These calculated values have been blurred a little, so none is exact

When vacancy-mediated S_O (V_O partner) [+2] in ZnO (wurtzite) is calculated with approximate HSE06, the migration barrier (within the (0 0 1) plane) is 1.3 eV.
When a Mg_Hf substitution next to W at a Hf site in HfZrO4 [Pc] (an ordered alloy) is calculated with approximate HSE06 (remark: the host may rearrange around Mg_Hf–W_Hf(+3); the host may rearrange around Mg_Hf–W_Hf(+2)), the +3/+2 level, VBM-referenced is 0.77 eV.
When a V_La vacancy beside a N atom occupying an O site in rhombohedral LaAlO3 is calculated with approximate HSE06, the association energy for N_O(+3) + v_La(0) → N_O–v_La(+3) is 3.75 eV.
When the Ca_Al-Cu_i complex in α-Al2O3 [R-3c] is calculated with approximate HSE06 (remark: the host may rearrange around Ca_Al–Cu_i(-2); the host may rearrange around Cu_i(-1)), the pair binding energy (Ca_Al(-1) + Cu_i(-1) → Ca_Al–Cu_i(-2)) is 0.3 eV.
When the interstitial P atom in the +1 charge state in SiC [F-43m] (3C, unpaired electrons: 2) is calculated with approximate r2SCAN (remark: If the spin changes on the way, to 0 unpaired electrons, the barrier in HSE06 could be as low as 2.20 eV), the migration enthalpy (in all three dimensions) is 2.7 eV.
We ran approximate HSE06 on the 1NN complex of Hf substituting for Zr with Ti occupying one Zr site in monoclinic ZrO2 and found that its energy of the -1/-2 transition above the valence band top is 5.42 eV.
When interstitial Pt diffusion in GaN [P63mc] (wurtzite, charge 0) is calculated with approximate r2SCAN, the hopping barrier for long-range diffusion (within the (0 0 1) plane) is 1.14 eV.
We ran approximate r2SCAN on Zn hopping via vacancies in Al [Fm-3m] (fcc, on Al's site, paired with a vacancy of Al) and found that its migration energy (in all three dimensions) is 0.44 eV.
When substitutional yttrium on the hafnium sublattice in baddeleyite-type HfO2 is calculated with approximate HSE06, the transition level above valence band (0/-1) is 0.41 eV.
When a nearest-neighbor pair of zinc substituting for silicon and a boron atom occupying a silicon site in silicon is calculated with approximate HSE06, the charge-neutral pair binding energy is 0.5 eV.
When substitutional silicon on the boron sublattice beside an oxygen atom occupying a nitrogen site in h-BN is calculated with approximate HSE06 (remark: O_N–Si_B(-2) may not be converged), the binding energy (attraction positive) for O_N(-1) + Si_B(-1) → O_N–Si_B(-2) is 1.93 eV.
We ran approximate r2SCAN on interstitial palladium diffusion in ZnSe [F-43m] (zinc-blende, charge 0) (remark: The lowest form's or the saddle's largest moves, in the smaller cell and then in HSE06, add up to over 0.8 Å, so HSE06's value is less sure) and found that its kinetic barrier to long-range diffusion (in all three dimensions) is 0.03 eV.